A fitted model's guesses for possibly hypothetical materials (not calculations):

## Zn2FeO3Cl (space group P4/nmm, No. 129)
ML-r2SCAN+U+rVV10 shifted to the HSE06 gap results
predicted absorption edge offset above Eg: 0.150 eV

## BaNiMo2O8 (space group I-4m2)
ML-r2SCAN shifted to the HSE06 gap results
predicted absorption edge offset above Eg: 0.153 eV

## Li2CuCl7 (space group I4/mmm, No. 139)
ML-r2SCAN+rVV10 shifted to the HSE06 gap results
predicted absorption edge offset above Eg: 0.112 eV

## AgSrHf2F11 (space group I41/a)
ML-r2SCAN shifted to the HSE06 gap results
predicted absorption edge offset above Eg: 0.585 eV

## ScCuHfS4 (space group Imma)
ML-r2SCAN shifted to the HSE06 gap results
predicted absorption edge offset above Eg: 0.156 eV

## Li3ErS3 (space group R-3)
ML-r2SCAN shifted to the HSE06 gap results
remark: 4f levels left out
predicted absorption edge offset above Eg: 0.475 eV

## BaZnSr2F8 (space group P63/m, No. 176)
ML-r2SCAN shifted to the HSE06 gap results
predicted absorption edge offset above Eg: 0.628 eV

## Ca7Cd2GaAs7 (space group Pnma, No. 62)
ML-r2SCAN+rVV10 shifted to the HSE06 gap results
predicted absorption edge offset above Eg: 0.198 eV

## C10H5Cl2BrO2 (space group P-1, No. 2)
ML-r2SCAN+rVV10 shifted to the HSE06 gap results
predicted absorption edge offset above Eg: 0.076 eV

## C7H9RhBiO7 (space group Ima2, No. 46)
ML-r2SCAN+U+rVV10 shifted to the HSE06 gap results
predicted absorption edge offset above Eg: 0.061 eV

## AgGeRuF6 (space group P-31c, No. 163)
ML-r2SCAN+U shifted to the HSE06 gap results
predicted absorption edge offset above Eg: 0.092 eV

## SrYIO6 (space group P-31c)
ML-r2SCAN shifted to the HSE06 gap results
predicted absorption edge offset above Eg: 0.534 eV

## YLiHfS4 (space group Imma, No. 74)
ML-r2SCAN shifted to the HSE06 gap results
predicted absorption edge offset above Eg: 0.438 eV

## Cs2NaAlAs2 (space group Ibam)
ML-r2SCAN+rVV10 shifted to the HSE06 gap results
predicted absorption edge offset above Eg: 0.288 eV

## Cs3K2Rb4Tl3I12 (space group P21/m, No. 11)
ML-r2SCAN+rVV10 shifted to the HSE06 gap results
predicted absorption edge offset above Eg: 0.077 eV

## TlGaN2O7 (space group P-1, No. 2)
ML-r2SCAN shifted to the HSE06 gap results
predicted absorption edge offset above Eg: 0.107 eV

## LiMn(CO3)2 (space group P-1, No. 2)
ML-r2SCAN+U shifted to the HSE06 gap results
predicted absorption edge offset above Eg: 0.106 eV

## Sn2Si5O12 (space group I-42m)
ML-r2SCAN shifted to the HSE06 gap results
predicted absorption edge offset above Eg: 0.102 eV

## CaAs2O4 (space group C2, No. 5)
ML-r2SCAN+rVV10 shifted to the HSE06 gap results
predicted absorption edge offset above Eg: 0.176 eV

## Cs5TlCl6 (space group C2/m, No. 12)
ML-r2SCAN+rVV10 shifted to the HSE06 gap results
predicted absorption edge offset above Eg: 0.050 eV

## Ba2PtHfO6 (space group P21/c, No. 14)
ML-r2SCAN shifted to the HSE06 gap results
predicted absorption edge offset above Eg: 0.256 eV

## Na5InI6 (space group C2/m, No. 12)
ML-r2SCAN+rVV10 shifted to the HSE06 gap results
predicted absorption edge offset above Eg: 0.150 eV

## Zn30H34 (space group P-1, No. 2)
ML-r2SCAN+rVV10 shifted to the HSE06 gap results
predicted absorption edge offset above Eg: 0.527 eV

## K3Ta3O6(YO3)2 (space group P-62m)
ML-r2SCAN shifted to the HSE06 gap results
predicted absorption edge offset above Eg: 0.764 eV

## SrCaSnSe3 (space group Immm, No. 71)
ML-r2SCAN+rVV10 shifted to the HSE06 gap results
predicted absorption edge offset above Eg: 0.070 eV

## ZnF4 (space group P42/mnm, No. 136)
ML-r2SCAN+U+rVV10 shifted to the HSE06 gap results
predicted absorption edge offset above Eg: 0.144 eV

## ZnBr2 (space group Pbcn, No. 60)
ML-r2SCAN+rVV10 shifted to the HSE06 gap results
predicted absorption edge offset above Eg: 0.077 eV

## Ca7ThNb2B4O20 (space group R3m, No. 160)
ML-r2SCAN shifted to the HSE06 gap results
predicted absorption edge offset above Eg: 0.224 eV

## Ba6Ta2Al8Zn3S20O6 (space group Pca21, No. 29)
ML-r2SCAN shifted to the HSE06 gap results
predicted absorption edge offset above Eg: 0.234 eV

## SbMg2GeO6 (space group Cm, No. 8)
ML-r2SCAN shifted to the HSE06 gap results
predicted absorption edge offset above Eg: 0.504 eV

## NbBiSeO2F6 (space group P212121)
ML-r2SCAN+rVV10 shifted to the HSE06 gap results
predicted absorption edge offset above Eg: 0.048 eV

## SnMg(MoO3)2 (space group R-3, No. 148)
ML-r2SCAN shifted to the HSE06 gap + spin-orbit coupling results
predicted absorption edge offset above Eg: 0.398 eV